Machine-learning estimates, not calculations

| Compound | Theory | Remark | Work of separation [J/m²] |
|---|---|---|---|
| tetragonal BaWO4 (001) with an orthorhombic Ca3Ti2O7 (100) overlayer | ML-predicted r2SCAN+rVV10 | - | 1.15 |
| orthorhombic Pt3Ge2 (100) with an orthorhombic CaAg (010) overlayer | ML-predicted r2SCAN+rVV10 | - | 2.87 |
| AgMg(110) on Ta3N5(110) (pseudobrookite structure) | ML-predicted r2SCAN+rVV10 | this method failed its lab check | 1.34 |
| I-42d CuBS2(103) on P-3m1 CaMg2Bi2(10-11) | ML-predicted r2SCAN+rVV10 | - | 1 |
| tetragonal Ta2B (101) with a tetragonal Pd4Se (110) overlayer | ML-predicted r2SCAN+rVV10 | - | 5.3 |
| I4/mcm Ir3Si(001) on F-43m ZnS(110) | ML-predicted r2SCAN+rVV10 | this method failed a lab check: work of separation | 1.8 |
| Pm-3m CsPbF3(110) on R-3m KDyS2(10-14) | ML-predicted r2SCAN+rVV10 | - | 0.59 |
| tetragonal MgSb2O6 (100) with a cubic PaAs (100) overlayer | ML-predicted r2SCAN+rVV10 | this method failed a lab check: work of separation | 4.09 |
| orthorhombic MoP2 (010) with a trigonal Ti6O (10-10) overlayer | ML-predicted r2SCAN+rVV10 | - | 4.98 |
| orthorhombic SrNbO3 (100) with an orthorhombic Cr3C2 (001) overlayer | ML-predicted r2SCAN+rVV10 | - | 2.93 |
| cubic Pt (110) with a monoclinic Pt3Si (10-1) overlayer | ML-predicted r2SCAN+rVV10 | - | 3.81 |
| cubic InSb (100) with a cubic SnTe (110) overlayer | ML-predicted r2SCAN+rVV10 | - | 0.48 |
| orthorhombic TaB (001) with a cubic PrH2 (111) overlayer | ML-predicted r2SCAN+rVV10 | - | 2.38 |
| tetragonal FePt (001) with a cubic YSe (100) overlayer | ML-predicted r2SCAN+rVV10 | - | 2.16 |
| film of Ru (0001) on RuB2 (110) | ML-predicted r2SCAN+rVV10 | this method has passed no lab check, and failed one on pairs that react | 4.58 |
| tetragonal CaZnF4 (001) with a monoclinic HfZrO4 (001) [ferroelectric hafnia (100)] overlayer | ML-predicted r2SCAN+rVV10 | - | 2.19 |